These calculated values have been blurred a little, so none is exact

| Compound | Space group | System | Theory | Remark | Result |
|---|---|---|---|---|---|
| polar orthorhombic HfO2 | - | vacancy left by a missing O atom next to one Zr atom in place of a host Hf atom | approximate HSE06 | - | ε(0/-1) − E_V 5.29 eV |
| HfZrO4 | Pc | Sc at a Hf site paired with Y substituting for Zr, an ordered alloy | approximate HSE06 | - | transition level above valence band (0/-2) 1.57 eV |
| monoclinic ZrO2 | - | Ti_Zr-V_O complex | approximate HSE06 | - | position of the +2/+1 level above the VBM 2.94 eV |
| SiGe, ordered as zinc blende (the real alloy is random) | - | vacancy on the Si site next to an O interstitial | approximate HSE06 | v_Si–O_i(0) can rearrange into a lower defect; at or just beyond a band edge in HSE06 | +1/0 ionization level above the VBM -0.21 eV |
| 4H-silicon carbide | - | vanadium at the Si position complexed with Al at the Si position | approximate hybrid DFT (HSE06) | - | (-/0) level relative to the valence band maximum 1.67 eV |
| bixbyite In2O3 | Ia-3 | complex of the Zn-on-In substitution and a single Zn atom replacing In at nearest-neighbour separation | approximate HSE06 | the host may rearrange around Zn_In–Zn_In(+1) | thermodynamic charge transition level (+1/0) from the valence band 0.41 eV |
| alpha-Al2O3 | - | substitutional carbon on the oxygen sublattice paired with a fluorine atom occupying an oxygen site | approximate HSE06 | C_O–F_O(+5) may not be converged; C_O–F_O(+4) may not be converged; the host may rearrange around C_O–F_O(+5) | thermodynamic +5/+4 level above the valence band 1.19 eV |
| α-quartz SiO2 | - | C atom occupying a Si site next to a Na_i interstitial | approximate HSE06 | C_Si–Na_i can rearrange into a lower defect | ε(+2/+1) − E_V 0.3 eV |
| molybdenite (MoS2) | P63/mmc | Re on Mo's site next to a vacancy of S | approximate HSE06 | - | thermodynamic +1/0 level above the valence band 0.14 eV |
| C-type Y2O3 | - | Zn_Y substitution | approximate HSE06 | - | 0/-1 level, VBM-referenced 1.32 eV |
| crystalline InGaZnO4, with Ga and Zn ordered in rows | - | single In vacancy as a nearest neighbour of H at an interstitial site | approximate HSE06 | - | transition level above valence band (-1/-2) 1.6 eV |
| orthorhombic Si2N2O | - | P on Si's site | approximate HSE06 | some electrons of P_Si(-3) may be the host's own | E(-1/-3) − E_VBM 6.31 eV |